Estimates only: a machine-learned model predicted what each named method would give, and no value below is a calculation or measurement. Some random noise has been added.

The estimated HSE06 number for the pairing energy (neutral pair from neutral constituents, isolated defects minus complex) of interstitial C next to interstitial Cl in diamond-cubic Ge (Fd-3m) is 0.9 eV.
The estimated HSE06 functional places the binding energy for neutral pair from neutral constituents (energy cost of separating the pair) for Li on Si's site next to S on Si's site in zinc-blende SiGe (F-43m, an ordered alloy) at about 2.0 eV.
Estimated Eb for neutral pair from neutral constituents (positive if bound) for a complex of a nickel interstitial and germanium-site niobium in zinc-blende Si0.5Ge0.5 (an ordered alloy) (estimated HSE06): 2.1 eV.
With the estimated HSE06 functional, the stepwise interstitial binding energy for a cluster of four C substituted next to a vacancy in diamond cubic elemental silicon (Fd-3m) with an interstitial titanium atom attached (remark: all defects neutral) works out to 4.3 eV.
If estimated HSE06 is used for Pd at an interstitial site paired with an Ag atom occupying a Si lattice site in zinc-blende Si<sub>0.5</sub>Ge<sub>0.5</sub> (ordered alloy), the resulting E<sub>bind</sub> (positive = bound) for neutral defects is about 1.2 eV.
The estimated HSE06 stepwise interstitial binding energy for a single nickel interstitial added to a vacancy whose nearest neighbours include four S in germanium (Ge) (remark: all defects neutral) is about 1.52 eV.
The short answer is that the estimated HSE06 binding energy (positive if they attract) (between neutral defects) for the platinum–tantalum complex (Pt_i–Ta_i) in zinc-blende Si0.5Ge0.5 (chemically ordered alloy) is 1.52 eV.
We report the estimated HSE06 binding energy (positive if they attract) (between neutral defects) for the N–Ta complex (N_Ge–Ta_Ge) in diamond-cubic germanium (Fd-3m, #227) as 2.8 eV.
Within the estimated HSE06 approximation, the neutral-interstitial binding energy for a cluster of four N substituted next to a vacancy in silicon-I with interstitial niobium attached takes the value -0.4 eV.
For reference, the estimated HSE06 association energy (isolated defects minus complex) for neutral defects for a Bi substitutional neighboring Mn at an interstitial site in diamond cubic Si (Fd-3m, no. 227) is 0.2 eV.
The predicted pair binding energy (neutral defects, energy released on pairing) for Hf on Si's site next to Mo on Si's site in diamond cubic Si (Fd-3m), using estimated HSE06, is 1.9 eV.
Estimated HSE06 | the cobalt interstitial trapped by a vacancy decorated with three Mg on adjacent substitutional sites in germanium (Ge) | trapping energy (energy released when the neutral cluster binds one more neutral interstitial) | 2.2 eV
This section concerns the iron interstitial trapped by a monovacancy with one Se substituted in its first shell in diamond cubic Si (remark: all defects neutral), whose stepwise interstitial binding energy in estimated HSE06 is 3.3 eV.
Entry for Ni on Ge's site next to Ni on Si's site in zinc-blende SiGe (F-43m, an ordered alloy): estimated HSE06 association energy for neutral pair from neutral constituents (energy cost of separating the pair) = 0.4 eV.
With the estimated HSE06 functional, the interstitial trapping energy (energy before capture minus energy after, neutral charge states throughout) for interstitial palladium added to a cluster of two Zn substituted next to a vacancy in Si-I works out to 3.0 eV.
